Formula & Symmetry & Functional & E$_{form}$ [eV/atom] \\
\hline
TaPd4PtAu4 & Cmmm & ML-DFT (r2SCAN) & -0.3 \\
tetragonal Tl$_{2}$ReO$_{6}$ & P4$_{2}$/mnm & ML-DFT (r2SCAN) & -1.2 \\
triclinic C$_{14}$H$_{14}$B$_{2}$N$_{2}$BaO$_{8}$P$_{4}$ & P-1 & ML-r2SCAN+rVV10 & -0.8 \\
MnSe4RuAl2 & P4/mmm & ML-DFT (r2SCAN) & -0.7 \\
InSb3S5 & P21 & ML-r2SCAN+rVV10 & -0.3 \\
cubic AgIrPdAl & F-43m & ML-DFT (r2SCAN) & -0.4 \\
tetragonal Zr$_{4}$TiZn$_{5}$ & I4/mmm & ML-DFT (r2SCAN) & -0.3 \\
Rb6Sr2Ca3Cl16 & P-1 & ML-DFT (r2SCAN) & -2.6 \\
Ir6Pt2B8Br3 & P-1 & ML-DFT (r2SCAN) & -0.3 \\
Sc2ZrGe5Te & Pmmn & ML-DFT (r2SCAN) & -0.7 \\
monoclinic Ba$_{2}$Sr$_{2}$CaLaCu$_{6}$ & P2/m & ML-DFT (r2SCAN) & 0.0 \\
tetragonal RuNi$_{2}$Zn & I4/mmm & ML-DFT (r2SCAN) & 0.0 \\